Surrogate-model predictions

When P6₃/m Si₃N₄(112̄0)/P2₁2₁2₁ BaSiO₃(001) is calculated with ML-predicted r2SCAN+rVV10, the ideal work of separation is 2.2 J m-2.
We ran ML-predicted r2SCAN+rVV10 on F-43m InP(110) on Fm-3m LiI(110) and found that its ideal work of separation is 0.7 J m-2.
We ran ML-predicted r2SCAN+rVV10 on Imm2 Cu₂SnTe₃(101)/Fm3̄m LiI(111) (remark: this method failed a lab check: work of separation) and found that its ideal work of separation is 0.3 J m-2.
We ran ML-predicted r2SCAN+rVV10 on Pm3̄m CuAu₃(110)/Pnma SrRuO₃(100) and found that its ideal work of separation is 2 J m-2.
When P3̄1m PbSb₂O₆(101̄1)/Pbcn Rh₂O₃(001) is calculated with ML-predicted r2SCAN+rVV10, the ideal work of separation is 1.6 J m-2.
We ran ML-predicted r2SCAN+rVV10 on P6₃/mmc Mo₂GaC(101̄2)/Fm3̄m HfN(100) and found that its ideal work of separation is 2.7 J m-2.
When F4̄3m ZnS(110)/Pm3̄m BaZrO₃(110) is calculated with ML-predicted r2SCAN+rVV10, the ideal work of separation is 1.1 J m-2.
When Mo(110) in contact with LiGaO₂(010) is calculated with ML-predicted r2SCAN+rVV10 (remark: this method failed a lab check: a work of adhesion's change between two substrates), the ideal work of separation is 2.1 J m-2.
We ran ML-predicted r2SCAN+rVV10 on Fm3̄m HfC(100)/R3̄m SrCN₂(011̄2) (remark: this method failed a lab check: work of separation) and found that its ideal work of separation is 0.8 J m-2.
When I4/mmm In(110)/Fm3̄m RbBr(110) is calculated with ML-predicted r2SCAN+rVV10 (remark: this method failed a lab check: work of separation), the ideal work of separation is 0.3 J m-2.
When Im-3m Cr(100) on P63/mcm Ti5Si3(10-10) is calculated with ML-predicted r2SCAN+rVV10, the ideal work of separation is 3.5 J m-2.
When R3̄m HgIn(112̄0)/Pm3̄m CsHgF₃(100) is calculated with ML-predicted r2SCAN+rVV10 (remark: this method failed a lab check: work of separation), the ideal work of separation is 1.4 J m-2.